Estimates, from a fitted model

# ML-estimated modulus of rigidity [GPa]; ML-estimated bulk modulus [GPa]; ML-estimated coefficient of thermal expansion [10⁻⁶ K⁻¹]
Ta2IrC 130 300 6.0
Ti2.8Zr0.2AlCN 130 185 7.9
C4GaGeMo6 (space group P63/mmc) 110 241 7.8
TiGeCu2O6 43 77 6.4
cobalt dihydride (CoH2) 67 145 16.3
NTi2Zr 80 149 7.1
Yb11Ge9.75Si0.25 34 69 15.6
Zn4.61GaSn1.39O8 48 138 5.8
Mn0.975Te0.7594Pd1.0125S0.2531 21 76 12.2
TlBr3 5.7 12.7 34.5
ErNi4Pt 75 168 10.8
Li3.99Ga1.01TeO6 58 94 17.9
Ti3Si0.18Ge0.82C2 130 183 8.8
Pd2Si2Sn 44 124 12.9
FeMo2Se3S4 16 30.0 14.2
CuCdCl3 9 22.7 17.8